Crystal & Symmetry & Functional & Result \\
\hline
solid solution of cadmium in tantalum at a temperature of 700 K & - & ML-r²SCAN & grain-boundary segregation free energy ΔG$_{seg}$ -0.41 eV \\
tetragonal ordered Sr$_{0.5}$Ca$_{1.5}$IrO$_4$ & I4/mmm & ML-HSE06 & estimated E$_{gap}$ 0.00 eV \\
Nb$_2$CS$_2$/ML WSi$_2$N$_4$ & - & ML-r2SCAN+rVV10 & unrelaxed work of adhesion 0.34 J m-2 \\
monoclinic BiCu$_2$BP$_2$O$_{10}$ & P2$_1$/m & ML-r2SCAN+U and HSE06 & static dielectric constant 11.2 \\